Compound  Symmetry  Case  Method  Result
TlZn2O5Al  P2/m  -  ML-r2SCAN  formation energy -1.82 eV atom⁻¹
body-centered cubic Nb  -  isolated P impurity  ML-r2SCAN  solution energy E_sol (elemental solute reference) -1.41 eV